# Predictions of a model fitted to DFT for known or invented materials (not first-principles results)

- hexagonal Al5C3N (0001) grown on rhombohedral SrCN2 (01-12), coincidence cell 2: ML-r2SCAN+rVV10 with HSE06 band edges VBM of the film relative to the substrate 1.37 eV
- Ge0.96875Sn0.03125/Si0.1875Ge0.8125 (substrate: Si0.5Ge0.5(001)): ML-HSE06 + spin-orbit coupling (remark: this method failed a lab check) VBM of the first layer relative to the second layer 0.27 eV
- sodium strontium orthoborate (P2_1/c, No. 14), neutral O monovacancy, O-rich: ML-DFT-r2SCAN E_form 6.42 eV
- CdH17C24N15O2 (C2/c, No. 15): ML-r2SCAN+rVV10 ΔH_f 0.05 eV atom⁻¹